Estimates, from a fitted model

# ML-estimated formation enthalpy [eV/atom]; ML-estimated polycrystalline Young's modulus [gigapascals]; ML-estimated Debye temperature [kelvins]; ML-estimated shear modulus [GPa]; ML-estimated highest optical phonon frequency [wavenumbers]
Mo₄O₇ = -1.99 230 554 89 688
ScFeN₄ = -0.47 210 595 80 1121
ScP₃Br₁₈ = -0.67 13 122 5.01 462
CsH₂IBr₄ = -0.75 10 103 3.89 1436
Eu₂CdO₄ [C2/m] = -2.82 130 324 47.3 563
Tl₃AgS₂ = -0.30 25 117 9.6 240
TlFeO₂ = -1.31 65 245 24.6 655
InCu [Pm3̄m] = -0.04 80 238 29.7 182
MnP₂ = -0.46 310 709 130 496
KH₂NO₃ = -0.89 20 263 7.7 2553
Na₀.₅₃₆₄Sr₀.₀₅₉₆Pd₀.₄Sn₁.₀₀₄ = -0.45 52 208 20.1 221
BaWSe₄ = -0.99 26 141 9.8 313
Zr₂BeCl₁₀ = -1.97 19 184 7.5 600
Ni₁₅P₂ [R3̄] = -0.22 210 421 76 386
Re₀.₉₉Sn₀.₀₁Br₃.₁ [P6₃/mcm] = -0.53 17 113 6.6 293
Na₁₂MnI₆Cl₂O₅ = -1.69 32 208 13.0 478